Estimates for ideal, clean interfaces

Cr(110) [Im-3m] on top of Co2Al9(001) [P21/c]; estimated r2SCAN+rVV10; work of separation: 3.66 J/m²
Ge(100) [Fd-3m] on top of SrP(10-10) [P-62m]; estimated r2SCAN+rVV10; work of separation: 1.62 J/m²
FeB(210) [Pnma] on top of MoN(10-10) [P63mc]; estimated r2SCAN+rVV10; work of separation: 3.26 J/m²
WSi2(110) [I4/mmm] on top of Ge(110) [Fd-3m]; estimated r2SCAN+rVV10 (remark: this method failed a lab check: work of separation); work of separation: 2.25 J/m²